Neural-network predictions for materials that may not exist (not calculations):

With ML-r²SCAN, we obtain for a neutral missing Ni atom (VNi) in cubic HfNiPd [F-43m] (Ni-rich conditions) a defect formation energy of 1.2 eV.

With ML-r²SCAN, we obtain for a neutral O vacancy in YSc3(BO3)4 [P-1] (O-rich) a defect formation energy of 6.5 eV.

Calculations on a neutral missing N atom (VN) in tetragonal Sr2RhInN [P4/mmm] (N-rich conditions) with ML-r²SCAN yield a defect formation energy of 2.5 eV.

With ML-r2SCAN+D4, we obtain for a neutral N vacancy in CaMg5N4 [P63/mmc] (N-rich) a defect formation energy of 3.6 eV.

With ML-r2SCAN+U, we obtain for a neutral missing Zn atom (VZn) in triclinic ZnFeSn2O6 [P1] (Zn-rich conditions) a defect formation energy of 2.6 eV.

Calculations on a neutral Ga vacancy in Mn2CrGa [Fm-3m] (Ga-rich) with ML-r²SCAN yield a defect formation energy of 2.1 eV.

Calculations on a neutral missing Si atom (VSi) in tetragonal zirconium silicon selenide [P4/nmm] (Si-rich conditions) with ML-r²SCAN yield a defect formation energy of 2.1 eV.

Calculations on a neutral missing Cu atom (VCu) in tetragonal Sr2CuN2 [I4/mmm] (Cu-rich conditions) with ML-r²SCAN yield a defect formation energy of 1.6 eV.

Calculations on a neutral missing Mn atom (VMn) in tetragonal MnGeS [P4/nmm] (Mn-rich conditions) with ML-r²SCAN yield a defect formation energy of 1.0 eV.

With ML-r²SCAN, we obtain for a neutral missing Fe atom (VFe) in orthorhombic Fe3GaTi2 [Pmmm] (Fe-rich conditions) a defect formation energy of 1.3 eV.

Calculations on a neutral missing Mg atom (VMg) in tetragonal Mg2PdF6 [P42/mnm] (Mg-rich conditions) with ML-r²SCAN yield a defect formation energy of 10.1 eV.

Calculations on a neutral missing Se atom (VSe) in monoclinic Ag2ZnSiSe4 [Pc] (Se-rich conditions) with ML-r2SCANh yield a defect formation energy of 2.3 eV.

Calculations on a neutral missing Tl atom (VTl) in monoclinic TlBMo2O8 [P2/c] (Tl-rich conditions) with ML-r²SCAN yield a defect formation energy of 3.3 eV.

With ML-r²SCAN, we obtain for a neutral missing Y atom (VY) in tetragonal Y3MgAl [P42nm] (Y-rich conditions) a defect formation energy of 1.5 eV.

With ML-r2SCAN+rVV10, we obtain for a neutral missing Sb atom (VSb) in orthorhombic NdSbS [Pnma] (Sb-rich conditions) a defect formation energy of 1.1 eV.

With ML-r2SCAN+rVV10, we obtain for a neutral missing Se atom (VSe) in trigonal LiY2AgSe4 [P3m1] (Se-rich conditions) a defect formation energy of 2.8 eV.

Calculations on a neutral missing C atom (VC) in cubic cobalt monocarbide [Pm-3m] (C-rich conditions) with ML-r²SCAN yield a defect formation energy of -0.8 eV.

Calculations on a neutral missing Ge atom (VGe) in hexagonal GeTi3 [P63/mmc] (Ge-rich conditions) with ML-r²SCAN yield a defect formation energy of 3.8 eV.

Calculations on a neutral Te vacancy in KY2AgTeSe3 [Cmcm] (Te-rich) with ML-r2SCAN+rVV10 yield a defect formation energy of 2.7 eV.

Calculations on a neutral O vacancy in Ra13Ru16O48 [Fm-3m] (O-rich) with ML-r²SCAN yield a defect formation energy of 2.0 eV.

With ML-r²SCAN, we obtain for a neutral missing Ru atom (VRu) in tetragonal Mn2RuO6 [P42/mnm] (Ru-rich conditions) a defect formation energy of 6.0 eV.

Calculations on a neutral Hf vacancy in Hf(CO3)2 [P-3] (Hf-rich) with ML-r2SCAN+rVV10 yield a defect formation energy of 16.3 eV.

With ML-r²SCAN, we obtain for a neutral missing N atom (VN) in cubic lithium tetracyanoborate [P-43m] (N-rich conditions) a defect formation energy of 3.8 eV.

Calculations on a neutral missing Nd atom (VNd) in rhombohedral Na4Nd3BiTe8 [R-3m] (Nd-rich conditions) with ML-r2SCAN+rVV10 yield a defect formation energy of 7.3 eV.

With ML-HSE06+D3, we obtain for a neutral missing Se atom (VSe) in orthorhombic BiScSe3 [Ama2] (Se-rich conditions) a defect formation energy of 2.2 eV.

With ML-r²SCAN, we obtain for a neutral missing Sn atom (VSn) in tetragonal stannic oxide [P42/mnm] (Sn-rich conditions) a defect formation energy of 12.5 eV.

Calculations on a neutral missing Ge atom (VGe) in trigonal La8Zn3CoSn2Ge3 [P3m1] (Ge-rich conditions) with ML-r²SCAN yield a defect formation energy of 2.6 eV.

Calculations on a neutral missing Ca atom (VCa) in tetragonal CaPd2Cr2 [I4/mmm] (Ca-rich conditions) with ML-r²SCAN yield a defect formation energy of 3.2 eV.

Calculations on a neutral missing Cu atom (VCu) in monoclinic Tl2CuTaTe4 [C2/c] (Cu-rich conditions) with ML-r2SCAN+rVV10 yield a defect formation energy of 0.8 eV.

With ML-r²SCAN, we obtain for a neutral missing La atom (VLa) in tetragonal LaTi2Ge2 [I4/mmm] (La-rich conditions) a defect formation energy of 4.1 eV.

Calculations on a neutral missing O atom (VO) in orthorhombic CaCuO2 [Pnma] (O-rich conditions) with ML-r2SCAN+U yield a defect formation energy of 2.7 eV.

Calculations on a neutral missing Si atom (VSi) in orthorhombic Ti2Cr4Si5 [Ibam] (Si-rich conditions) with ML-r²SCAN yield a defect formation energy of 1.9 eV.